Machine-learning estimates for materials that may not exist (not simulated directly):

ML-r²SCAN+U run on NaFeAsO4 (I212121) finished: D_calc = 4.02 g/cm³